Estimates for ideal, clean interfaces

formula & functional & remark & result \\
\hline
Fm$\bar{3}$m Ir(100)/R$\bar{3}$m NaInSe$_2$(10$\bar{1}$4) & ML-predicted r2SCAN+rVV10 & this method failed a lab check: work of separation & separation work 1.98 J/m2 \\
Fm-3m Rh2P(111) on I4/mmm Na2HgO2(001) & ML-predicted r2SCAN+rVV10 & this method failed a lab check: work of separation & separation work 0.72 J/m2 \\
P6$_3$/mmc Zr$_2$InN(0001)/P6$_3$/mmc SrCuAs(10$\bar{1}$0) & ML-predicted r2SCAN+rVV10 & this method failed a lab check: work of separation & separation work 2 J/m2 \\
P2$_1$/m HfTe$_3$(001)/R$\bar{3}$m Ti$_5$Al$_2$C$_3$(0001) & ML-predicted r2SCAN+rVV10 & - & separation work 2.69 J/m2 \\
P4/mmm TiAl(101)/I$\bar{4}$2d CuAlSe$_2$(103) & ML-predicted r2SCAN+rVV10 & this method failed a lab check: work of separation & separation work 1.96 J/m2 \\
P$\bar{6}$m2 NbN(10$\bar{1}$0)/Pnnm PtGe$_2$(101) & ML-predicted r2SCAN+rVV10 & - & separation work 1.53 J/m2 \\
CuPd(110) on TiSi2(111) (C49 structure) & ML-predicted r2SCAN+rVV10 & this method has passed no lab check, and failed one on pairs that react & ideal work of separation (W$_{sep}$) 3.47 J/m2 \\
Fm$\bar{3}$m TbAs(100)/Fdd2 Y$_3$Ge$_5$(001) & ML-predicted r2SCAN+rVV10 & - & separation work 1.2 J/m2 \\